The following values are all machine-learning estimates of the named functional's results, rather than calculations or measurements. Some random noise has been added.

Using ML-predicted HSE06 hybrid DFT, we find that the interstitial-to-cluster binding energy for a vacancy whose nearest neighbours include three Te in Si-I with Pd at an interstitial site attached (remark: all defects neutral) is about 1.4 eV.
The entry for an interstitial H atom bound to the Te3V cluster in Si records the ML-predicted HSE06 hybrid DFT interstitial binding energy (relative to the existing neutral cluster and a distant neutral interstitial, positive if bound) as about 2.2 eV.
For diamond-cubic Ge (Fd-3m) containing one C atom in an interstitial position attached to the As2V cluster, we find the ML-predicted HSE06 hybrid DFT interstitial binding energy (relative to the existing neutral cluster and a distant neutral interstitial, positive if bound) to be 2.4 eV.
The short answer is that the ML-predicted HSE06 hybrid DFT binding energy (positive if they attract) (between neutral defects) for a chromium–sulfur defect pair (Cr(Si)–S(Ge)) in zinc-blende Si0.5Ge0.5 (an ordered alloy) is 2.1 eV.
When a B interstitial neighboring a Ru substitutional in diamond cubic Si (Fd3̄m, no. 227) is treated with ML-predicted HSE06 hybrid DFT, the pair binding energy (neutral pair from neutral constituents, isolated defects minus complex) is 2.6 eV.
